KNiITe6 (space group P312)
functional: ML-r2SCAN
second-order elastic constant C33: 25 GPa

YTaGe (space group P4/nmm)
functional: ML-r2SCAN
second-order elastic constant C33: 214 GPa